A fitted model's guesses for known or invented materials:

When Ba2Mo3O8 (C2/m) is calculated with ML-DFT (r2SCAN), the first-order pressure coefficient of the electronic gap is -9 meV/GPa.
When LiAg2AsS4 (P21) is calculated with ML-DFT (r2SCAN), the first-order pressure coefficient of the electronic gap is 26 meV/GPa.
We ran ML-DFT (r2SCAN) on CaNbF6 (R-3m) and found that its first-order pressure coefficient of the electronic gap is 3 meV/GPa.
We ran ML-r2SCAN+U on K3Sr2F7 (C2) and found that its first-order pressure coefficient of the electronic gap is 82 meV/GPa.
We ran ML-DFT (r2SCAN) on CaSr(SO3)2 (C2/c) and found that its first-order pressure coefficient of the electronic gap is -4 meV/GPa.
When C14H32As6 (P-1) is calculated with ML-r2SCAN+rVV10, the first-order pressure coefficient of the electronic gap is -27 meV/GPa.
We ran ML-r2SCAN+U on Fe2WVO6 (R3) and found that its first-order pressure coefficient of the electronic gap is -7 meV/GPa.
When Sr2ZnF6 (P42/mnm) is calculated with ML-r2SCAN+U, the first-order pressure coefficient of the electronic gap is 18 meV/GPa.
When CsNdS2 (R-3m) is calculated with ML-r2SCAN+rVV10 (remark: 4f levels left out), the first-order pressure coefficient of the electronic gap is -45 meV/GPa.
We ran ML-DFT (r2SCAN) on Ca2AlH7 (C2/c) and found that its first-order pressure coefficient of the electronic gap is 7 meV/GPa.
We ran ML-DFT (r2SCAN) on Ra5Ho8Mg4O21 (I4/m) (remark: 4f levels left out) and found that its first-order pressure coefficient of the electronic gap is 8 meV/GPa.
When Ba7CaMn8O8F32 (P-1) is calculated with ML-r2SCAN+U, the first-order pressure coefficient of the electronic gap is 7 meV/GPa.
When Fr3(NdF4)F2 (Cmcm) is calculated with ML-r2SCAN+rVV10 (remark: 4f levels left out), the first-order pressure coefficient of the electronic gap is 81 meV/GPa.
When NaCa3OsO6 (R-3c) is calculated with ML-DFT (r2SCAN), the first-order pressure coefficient of the electronic gap is -11 meV/GPa.
When cesium hexafluoroaurate(V) (R-3) is calculated with ML-r2SCAN+U, the first-order pressure coefficient of the electronic gap is -30 meV/GPa.
We ran ML-DFT (r2SCAN) on Zn3Ga3SbSi2O14 (P321) and found that its first-order pressure coefficient of the electronic gap is 35 meV/GPa.